crystal & symmetry & case & method & remark & result \\
\hline
Sn4Po2Sb5Pt4Au3 & P21 & - & ML-HSE & - & estimated energy gap 0.00 eV \\
Sr4Mn2P2RuO15 & Cmmm & - & ML-r2SCAN+U & - & estimated energy gap 0.31 eV \\
amorphous As63Al31Sc6 oxynitride with 9% N & - & - & an ML model of a learned potential & - & ρ_mass 3.57 g/cc \\
orthorhombic InS(100) grown on rhombohedral CuAlO₂(011̄2) & - & - & ML-r2SCAN+rVV10 & this method failed a lab check & interfacial work of separation 0.42 J m-2 \\
RbLi2VO4 & I-42m & - & ML-r²SCAN & - & hole effective mass mh* 3.9 m0 \\
magnesium hafnium sulfide MgHf₃S₆ & C2/m & (001) surface & ML-r2SCAN+rVV10 & - & vacuum work function 3.29 eV \\
Zn0.3125Cd0.6875Se/In0.4375Al0.5625As0.5P0.5 on GaSb(001) & - & - & ML-HSE06 + spin-orbit coupling & this method failed a lab check & valence band discontinuity ΔEv (positive if higher in Zn₀.₃₁₂₅Cd₀.₆₈₇₅Se) -0.52 eV \\
La₃Zr₄ intermetallic & P6₃/m & - & ML-r²SCAN & - & bulk modulus B 46.6 GPa \\